ML-hybrid DFT (HSE06) predicts that Ra on the Cd site (RaCd) in RaCdSiTe4 in #9 (remark: further charges may be stable) has an ε(0/+) − E_v of 0.12 eV.